Estimated by a model fitted to DFT

According to surrogate r2SCAN+rVV10, R-3c TeO3(0001) on R-3 ZnPdF6(0001) has a work of separation of 1.6 J/m². According to surrogate r2SCAN+rVV10, the niobium phosphide (001)/tantalum ditelluride (201̄) interface has a work of separation of 2.1 J/m². According to surrogate r2SCAN+rVV10, the LaMg (100)/cobalt distannide (101) interface has a work of separation of 2.3 J/m². At the surrogate r2SCAN+rVV10 level, titanium disilicide (010) (C54 type) with a titanium nitride (001) overlayer (remark: this method has passed no lab check, and failed one on pairs that react) shows a work of separation of 1.6 J/m². According to surrogate r2SCAN+rVV10, Fm-3m Rh(100) on I4/mcm Nb5Si3(110) has a work of separation of 5.3 J/m². At the surrogate r2SCAN+rVV10 level, the ThNi₂ (101̄0)/Ta₃AlC₂ (0001) interface shows a work of separation of 5.1 J/m². According to surrogate r2SCAN+rVV10, Fd-3m LuIr2(111) on R-3m Ti5Al2C3(0001) has a work of separation of 5.6 J/m². At the surrogate r2SCAN+rVV10 level, the Ti₂AlN (101̄0)/beryllium (0001) interface shows a work of separation of 2.1 J/m². According to surrogate r2SCAN+rVV10, the yttrium platinum antimonide (110)/RbPrSe₂ (101̄4) interface has a work of separation of 0.8 J/m². At the surrogate r2SCAN+rVV10 level, the titanium disilicide (001) (Fddd)/CaCd₂Sb₂ (0001) interface (remark: this method failed a lab check: work of separation) shows a work of separation of 1.5 J/m². At the surrogate r2SCAN+rVV10 level, the fcc cobalt (111)/platinum (110) interface shows a work of separation of 4.2 J/m². According to surrogate r2SCAN+rVV10, the hexagonal silicon nitride (101̄0)/thorium dioxide (110) interface has a work of separation of 2.4 J/m². According to surrogate r2SCAN+rVV10, the zirconium digermanide (021)/potassium fluoride (100) interface (remark: this method failed a lab check: work of separation) has a work of separation of 0.3 J/m². At the surrogate r2SCAN+rVV10 level, the lanthanum dihydride (111)/silver indium sulfide (101) interface (remark: this method failed a lab check: work of separation) shows a work of separation of 2 J/m². According to surrogate r2SCAN+rVV10, the AlB2-type yttrium disilicide (101̄0)/lanthanum oxyfluoride (001) interface (remark: this method failed a lab check: work of separation) has a work of separation of 1.1 J/m². According to surrogate r2SCAN+rVV10, the aluminum (111)/lanthanum borate (100) interface (remark: this method failed a lab check: work of separation) has a work of separation of 0.9 J/m².